Pb(001)/Y2SiO5(001) (X2 oxyorthosilicate structure) interface by ML-r2SCAN+rVV10 (remark: this method failed a lab check) → interface separation energy 0.52 J m-2
monoclinic NaCaSnSbO6 in C2, absolute temperature 300 K by ML-r2SCAN+U → isotopically pure lattice thermal conductivity 4.6 W/m·K